Estimates, from a fitted model

# ML-estimated Debye temperature [K]; ML-estimated volume per atom [Å³]; ML-estimated formation enthalpy [eV/atom]
CaB6O10 | 740, 9.55, -2.8
CaGeAs2 | 240, 24.3, -0.60
CsZnF3 | 270, 17.15, -2.9
Nb0.04Rh0.96 | 470, 13.90, -0.04
ZrAu | 270, 19.63, -0.59
ScGa5Au | 270, 17.78, -0.42
Au2In2Tb | 180, 21.9, -0.60
cubic Pb0.1Sn0.9O0.1Te0.9 (Fm-3m, cubic) | 190, 30.8, -0.36
GdCuPd | 210, 18.63, -0.56
ErAl4Co | 460, 16.77, -0.50
TaPd | 290, 16.09, -0.34
cubic Si12Zr (Fm-3m, cubic) | 530, 17.38, -0.09
Cd3SnTe2 | 140, 29.4, -0.28
GdIn(SbO4)2 | 420, 12.58, -2.2
Rb0.038K0.912Ni1.86Se2 | 200, 20.8, -0.63
Pd0.78Au0.22S2 | 250, 19.35, -0.22